Estimated by a model fitted to DFT

A complex of a gallium-on-arsenic antisite defect and an interstitial iron atom in zinc-blende gallium arsenide was studied in ML-estimated HSE06 (remark: shallow levels aren't counted), where its ε(0/1-) − E_v equals 0.64 eV.
Within surrogate HSE06, S on O's site next to interstitial F in β-Ga2O3 (C2/m) (remark: shallow levels aren't counted) is found to have an ε(4+/3+) − E_v of 0.64 eV.